According to ML-r2SCAN+rVV10, orthorhombic Hg<sub>9</sub>Te<sub>3</sub>S<sub>4</sub>O<sub>2</sub> [Fdd2, orthorhombic] has a Debye characteristic temperature from the first moment of the phonon spectrum of 262 K.
According to ML-DFT (r2SCAN), Sc10Nb3V [P4/mbm] has a Debye characteristic temperature from the first moment of the phonon spectrum of 304 K.
At the ML-r2SCAN+rVV10 level, stannite-type Cu2HgSnTe4 shows a Debye characteristic temperature from the first moment of the phonon spectrum of 214 K.
At the ML-DFT (r2SCAN) level, tetragonal RuPoO<sub>4</sub> [P4/nmm, tetragonal] shows a Debye characteristic temperature from the first moment of the phonon spectrum of 654 K.
According to ML-DFT (r2SCAN), trigonal BaPtSbO<sub>6</sub> [P312, trigonal] has a Debye characteristic temperature from the first moment of the phonon spectrum of 660 K.
According to ML-r2SCAN+rVV10, Ga3GeTe3 [P21/c] has a Debye characteristic temperature from the first moment of the phonon spectrum of 259 K.
At the ML-DFT (r2SCAN) level, trigonal Th<sub>4</sub>Zr<sub>2</sub>In<sub>3</sub>Ni<sub>4</sub>Pd<sub>2</sub> [P-3m1, trigonal] shows a Debye characteristic temperature from the first moment of the phonon spectrum of 224 K.
According to ML-DFT (r2SCAN), LaCr3O9 [Cc] has a Debye characteristic temperature from the first moment of the phonon spectrum of 748 K.
At the ML-r2SCAN+U level, rhombohedral Sr<sub>3</sub>MgMnO<sub>6</sub> [R-3c, rhombohedral] shows a Debye characteristic temperature from the first moment of the phonon spectrum of 613 K.
At the ML-DFT (r2SCAN) level, monoclinic Gd<sub>2</sub>AlGe<sub>6</sub> [C2/m, monoclinic] shows a Debye characteristic temperature from the first moment of the phonon spectrum of 301 K.
At the ML-DFT (r2SCAN) level, Na2ZnB6O11 [C2/c] shows a Debye characteristic temperature from the first moment of the phonon spectrum of 1159 K.
According to ML-r2SCAN+rVV10, rhombohedral Ca<sub>11</sub>Mg<sub>2</sub>Al<sub>12</sub>Si<sub>11</sub>As<sub>32</sub> [R3, rhombohedral] has a Debye characteristic temperature from the first moment of the phonon spectrum of 403 K.
According to ML-DFT (r2SCAN), orthorhombic CuFeSeS [Pmm2, orthorhombic] has a Debye characteristic temperature from the first moment of the phonon spectrum of 350 K.
At the ML-DFT (r2SCAN) level, hexagonal La<sub>4</sub>SbN<sub>3</sub> [P6<sub>3</sub>/mmc, hexagonal] shows a Debye characteristic temperature from the first moment of the phonon spectrum of 357 K.
At the ML-DFT (r2SCAN) level, LaTaO4 [P2/c] shows a Debye characteristic temperature from the first moment of the phonon spectrum of 659 K.
At the ML-r2SCAN+rVV10 level, hexagonal YCuSb [P6<sub>3</sub>/mmc, hexagonal] shows a Debye characteristic temperature from the first moment of the phonon spectrum of 260 K.
At the ML-r2SCAN+U level, rhombohedral Sr<sub>2</sub>V<sub>2</sub>As<sub>3</sub>PO<sub>16</sub> [R3, rhombohedral] shows a Debye characteristic temperature from the first moment of the phonon spectrum of 804 K.
At the ML-DFT (r2SCAN) level, trigonal ZnPdSbO<sub>6</sub> [P-31c, trigonal] shows a Debye characteristic temperature from the first moment of the phonon spectrum of 706 K.
At the ML-DFT (r2SCAN) level, Pt3Sn [Pmmn] shows a Debye characteristic temperature from the first moment of the phonon spectrum of 205 K.
According to ML-DFT (r2SCAN), Cd2WMoO6 [R3] has a Debye characteristic temperature from the first moment of the phonon spectrum of 603 K.
At the ML-r2SCAN+rVV10 level, orthorhombic BaMn<sub>2</sub>Sb<sub>2</sub> [Cmc2<sub>1</sub>, orthorhombic] shows a Debye characteristic temperature from the first moment of the phonon spectrum of 231 K.
According to ML-DFT (r2SCAN), monoclinic Ac<sub>5</sub>HgCI [C2/m, monoclinic] has a Debye characteristic temperature from the first moment of the phonon spectrum of 184 K.
According to ML-r2SCAN+U, orthorhombic CdCo<sub>3</sub>S<sub>3</sub>O<sub>14</sub> [Pmmm, orthorhombic] has a Debye characteristic temperature from the first moment of the phonon spectrum of 906 K.
According to ML-DFT (r2SCAN), monoclinic MgRu(PN<sub>4</sub>)<sub>2</sub> [C2/m, monoclinic] has a Debye characteristic temperature from the first moment of the phonon spectrum of 1093 K.